Estimated by a model fitted to DFT

* CuAu (101)/SnO2-ended BaSnO$_{3}$ (001) interface: ML-estimated r²SCAN+rVV10 (remark: this method failed a lab check: a work of adhesion's change between two substrates) interfacial work of separation 1.42 J m⁻²
* Im-3m W(110) on F-43m AlAs(100): ML-estimated r²SCAN+rVV10 (remark: this method failed a lab check: work of separation) interfacial work of separation 3.26 J m⁻²
* P4/mmm NbIr(110) on I4/mcm CoSn2(101): ML-estimated r²SCAN+rVV10 interfacial work of separation 3.45 J m⁻²
* P4/nmm InBi (001)/Pm$\bar{3}$m YPd$_{3}$ (111): ML-estimated r²SCAN+rVV10 interfacial work of separation 1.88 J m⁻²
* Pnnm PtGe$_{2}$ (110)/Cmcm Fe$_{3}$Al$_{2}$Si$_{4}$ (010): ML-estimated r²SCAN+rVV10 interfacial work of separation 2.43 J m⁻²
* P4/mmm TiAl (101)/Pm$\bar{3}$m PdCu$_{3}$ (100): ML-estimated r²SCAN+rVV10 interfacial work of separation 3.79 J m⁻²
* Im$\bar{3}$m Ta (100)/P2$_{1}$/c MoO$_{2}$ (100): ML-estimated r²SCAN+rVV10 interfacial work of separation 3.2 J m⁻²
* Fm$\bar{3}$m VH$_{2}$ (111)/Pm$\bar{3}$m Ti$_{3}$InN (111): ML-estimated r²SCAN+rVV10 interfacial work of separation 3.41 J m⁻²
* P6/mmm AlB$_{2}$ (0001)/P6$_{3}$/mmc Cr$_{2}$AlC (0001): ML-estimated r²SCAN+rVV10 interfacial work of separation 5.21 J m⁻²
* Fm$\bar{3}$m Cu (110)/Pm$\bar{3}$m BaSnO$_{3}$ (110): ML-estimated r²SCAN+rVV10 (remark: this method failed a lab check: work of separation) interfacial work of separation 1.62 J m⁻²
* Fd$\bar{3}$m Ge (100)/P4/nmm ThOS (001): ML-estimated r²SCAN+rVV10 interfacial work of separation 0.95 J m⁻²
* Pm$\bar{3}$m ScAl$_{3}$ (100)/Pnnm CaBr$_{2}$ (110): ML-estimated r²SCAN+rVV10 (remark: this method failed a lab check: work of separation) interfacial work of separation 0.43 J m⁻²
* P4/mmm MnPt (110)/P6/mmm NbAu$_{2}$ (10$\bar{1}$0): ML-estimated r²SCAN+rVV10 interfacial work of separation 4.09 J m⁻²
* La(001) on LaGaO3(010) (orthorhombic perovskite structure): ML-estimated r²SCAN+rVV10 (remark: this method failed a lab check: a work of adhesion's change between two substrates) interfacial work of separation 3.55 J m⁻²
* Pm$\bar{3}$m Sc$_{3}$InN (110)/Fm$\bar{3}$m Cu (100): ML-estimated r²SCAN+rVV10 interfacial work of separation 2.55 J m⁻²
* P6/mmm ScB$_{2}$ (0001)/P6$_{3}$mc AlN (0001)A: ML-estimated r²SCAN+rVV10 (remark: this method failed a lab check: work of separation) interfacial work of separation 4.29 J m⁻²
* Pm-3m YbIn(110) on Fm-3m Cs2PbCl6(110): ML-estimated r²SCAN+rVV10 (remark: this method failed a lab check: work of separation) interfacial work of separation 1.85 J m⁻²
* Cmcm CsCuO (010)/P2$_{1}$/m V$_{2}$O$_{5}$ (001): ML-estimated r²SCAN+rVV10 interfacial work of separation 1 J m⁻²
* Pnma YCuS$_{2}$ (100)/Fm$\bar{3}$m LaN (100): ML-estimated r²SCAN+rVV10 interfacial work of separation 0.7 J m⁻²
* P$\bar{4}$2$_{1}$c Pd$_{4}$S (001)/Fm$\bar{3}$m ZrB$_{12}$ (100): ML-estimated r²SCAN+rVV10 interfacial work of separation 4.15 J m⁻²
* Pm$\bar{3}$m AuZn (110)/P4/nmm InBi (001): ML-estimated r²SCAN+rVV10 interfacial work of separation 0.91 J m⁻²
* R-3m LiPb(10-11) on P63/m Nb3Se4(10-10): ML-estimated r²SCAN+rVV10 interfacial work of separation 1.33 J m⁻²
* P6/mmm HfB2(10-11) on I4/mmm In(110): ML-estimated r²SCAN+rVV10 interfacial work of separation 1.84 J m⁻²
* Pm$\bar{3}$m NdHg (111)/P4/mmm CoPt (001): ML-estimated r²SCAN+rVV10 interfacial work of separation 3.55 J m⁻²
* R-3m Bi(0001) on Cmcm AgCuS(001): ML-estimated r²SCAN+rVV10 (remark: this method failed a lab check: work of separation) interfacial work of separation 0.6 J m⁻²
* Fm$\bar{3}$m LuS (100)/Im$\bar{3}$m W (100): ML-estimated r²SCAN+rVV10 interfacial work of separation 2.4 J m⁻²
* P2/c ZnWO$_{4}$ (010)/F$\bar{4}$3m NdPdBi (110): ML-estimated r²SCAN+rVV10 interfacial work of separation 1.12 J m⁻²
* Nb (110)/MoN (0001) interface: ML-estimated r²SCAN+rVV10 (remark: this method has passed no lab check, and failed one on pairs that react) interfacial work of separation 4.98 J m⁻²
* I4/mcm TiSb$_{2}$ (112)/Pm$\bar{3}$m TlCl (110): ML-estimated r²SCAN+rVV10 (remark: this method failed a lab check: work of separation) interfacial work of separation 0.83 J m⁻²
* Pnnm Ti$_{2}$Se (010)/R$\bar{3}$m Al$_{4}$C$_{3}$ (0001): ML-estimated r²SCAN+rVV10 (remark: this method failed a lab check: work of separation) interfacial work of separation 1.78 J m⁻²
* P6$_{3}$/mmc TiSe (10$\bar{1}$0)/I4/mmm NbGa$_{3}$ (112): ML-estimated r²SCAN+rVV10 interfacial work of separation 1.47 J m⁻²
* P63/mcm Hf5Si3(10-10) on P4/mbm Ta3B2(110): ML-estimated r²SCAN+rVV10 interfacial work of separation 5.29 J m⁻²